Wherever a method is named below, the value is a machine-learned estimate of what it would give, not a calculation or measurement. Some random noise has been added.

Turning to a defect pair in SiGe, ordered as zinc blende (the real alloy is random) with a single F interstitial next to the Cd-on-Si substitution, the ML-predicted HSE06 defect binding energy (pair and separate parts all uncharged, positive means bound) amounts to 1.24 eV.
Going by ML-predicted HSE06, the binding energy (separated minus paired, all defects neutral) for an interstitial C atom immediately neighbouring Ca at a site normally held by Si in Si (Fd-3m) should be 2.5 eV.
The ML-predicted HSE06 functional places the binding energy (cost of moving the two defects far apart, all species neutral) for a single In atom replacing Si and one Ba atom in place of a host Si atom side by side in SiGe at about 0.37 eV.
With ML-predicted HSE06, the stepwise interstitial binding energy for Na at an interstitial site trapped by the vacancy-centred As2V cluster in germanium (remark: all defects neutral) is 1.78 eV.
For P substituting for Ge with interstitial Zr as its nearest neighbour in SiGe, ordered as zinc blende (the real alloy is random), the neutral-pair binding energy (positive when the pair is more stable than its separate neutral parts) expected from ML-predicted HSE06 is 1.01 eV.
For a system consisting of a vacancy with one Be and one N on neighbouring lattice sites in germanium, the ML-predicted HSE06 total binding energy (neutral cluster relative to all its separate neutral parts, positive if bound) is 2.15 eV.
System: a complex of Ga at a site normally held by Si and a substitutional Nb atom at nearest-neighbour separation in silicon; functional: ML-predicted HSE06; pair binding energy (energy of the isolated neutral defects minus that of the neutral pair): 0.9 eV.
